The numbers that follow are not calculations or measurements: all are machine-learned estimates of what the specified method would give. Some random noise has been added.

In the estimated HSE06 description of one Cr atom in an interstitial position in the first coordination shell of substitutional C in germanium, the complex binding energy (sum of the two neutral formation energies minus that of the neutral pair) is 1.46 eV.
Our estimated HSE06 estimate of the binding energy (neutral pair relative to its separate neutral parts, positive if bound) for the 1NN complex of one C atom in place of a host Si atom with the Fe_Ge substitutional defect in SiGe is 0.6 eV.
Going by estimated HSE06, the binding energy (drop in energy from two distant neutral defects to one neutral pair) for Pd on the Si sublattice in the first coordination shell of the B_Si substitutional defect in SiGe (F-43m) should be 0.2 eV.
The total vacancy-dopant binding energy obtained with estimated HSE06 for a cluster of three Ga and one B substituted next to a vacancy in silicon (remark: all defects neutral) is 4.3 eV.
Within estimated HSE06, the pair binding strength (energy by which the neutral pair lies below its separate neutral constituents) for the Si-on-Ge substitution with Al substituting for Ge as its nearest neighbour in germanium comes to about 0.25 eV.
Going by estimated HSE06, the binding energy (drop in energy from two distant neutral defects to one neutral pair) for a defect pair in Ge with substitutional Pd next to the B interstitial should be about 2.8 eV.
Estimated HSE06 | a single Ru interstitial next to a single Fe interstitial in SiGe (F-43m) | pairing energy (isolated neutral defects minus neutral pair, positive if bound) | 0.90 eV
Modelling silicon containing an interstitial Pd atom attached to the vacancy-dopant cluster In4V with estimated HSE06, one finds that the trap binding energy (last interstitial only, all species neutral, positive if trapped) is about 1.8 eV.
Estimated HSE06 puts the incremental binding energy (separate cluster and interstitial minus the combined complex, all neutral) for Zn at an interstitial site added to a single As4V defect in germanium at 3.2 eV.
According to estimated HSE06, the incremental binding energy (separate cluster and interstitial minus the combined complex, all neutral) for the complex formed when a single Ta interstitial joins a cluster of two Se substituted next to a vacancy in Ge (Fd-3m) equals about 2.53 eV.
Next is a single B interstitial next to S at a site normally held by Ge in germanium, where estimated HSE06 puts the pair binding energy (neutral charge states, negative if unbound) at 3.10 eV.
The association energy (energy released on pairing, with all species neutral) for SiGe containing Na at a site normally held by Si and substitutional H on the Ge site as nearest neighbours, according to estimated HSE06, is 2.4 eV.
Property: defect-pair binding energy; system: the nearest-neighbour configuration of As at a site normally held by Si and Ru at a site normally held by Si in silicon (remark: all defects neutral); estimated HSE06 value: 1.5 eV.
Estimated binding energy for germanium containing the Ni-on-Ge substitution and one Cl atom in an interstitial position as nearest neighbours (remark: all defects neutral) (estimated HSE06): 0.72 eV.
Within estimated HSE06, the neutral-state binding energy for interstitial Zn paired with substitutional Ga on the Si site at nearest-neighbour distance in SiGe, ordered as zinc blende (the real alloy is random) comes to about 1.58 eV.
